Estimates, from a fitted model

For each compound: ML-estimated band gap [electron-volts]; ML-estimated polycrystalline shear modulus [GPa]; ML-estimated elastic modulus E [gigapascals]; ML-estimated formation enthalpy per atom [eV/atom]; ML-estimated characteristic Debye temperature [K]
Ca<sub>0.96</sub>Ba<sub>0.04</sub>TiO<sub>3</sub>: 3.33 107 260 -3.46 621
Ho<sub>2</sub>SnS<sub>5</sub>: 1.52 39.0 97 -1.65 299
Ba2Al2Se5: 3.26 17.5 44.9 -1.73 202
Pr<sub>0.99</sub>Al<sub>0.01</sub>H<sub>3</sub>O<sub>3</sub>: 5.31 25.6 67 -2.08 366
La<sub>2</sub>Mn<sub>0.1</sub>Zn<sub>0.9</sub>SnO<sub>6</sub>: 3.14 62 161 -2.88 400
Ba3Ti2O5Cl4 (space group I4/mmm): 3.40 25.8 68 -3.10 280
Tb2Se4O11: 4.43 22.2 56 -1.89 270
GeBrN: 3.71 21.7 53 -0.40 246